Neural-network predictions for possibly hypothetical materials.

compound, symmetry, system, theory, remark, result
amorphous Al86Zr14 oxide, -, -, ML-r2SCAN+rVV10, a learned potential made the glass, formation energy -3.29 eV/atom
SrIn2Ga, #129, "neutral missing indium atom, In-rich", ML-r2SCAN meta-GGA, -, formation energy 0.79 eV
amorphous 61.3Ga2O3–22.6ZnO–16.1SnO2 (mol%), -, -, ML-r2SCAN+rVV10, a learned potential made the glass, Young's modulus 117 GPa
TiTe2N2, #12, -, ML-r2SCAN meta-GGA, -, shear modulus 11.7 GPa